Machine-learning estimates, not calculations

Crystal	System	Functional	Binding energy (positive if they attract) (Te_O(0) + vanadium_i(+1) → Te_O–vanadium_i(+1)) [eV]
baddeleyite (ZrO2)	vanadium at an interstitial site adjacent to Te on the O site	surrogate HSE	0.6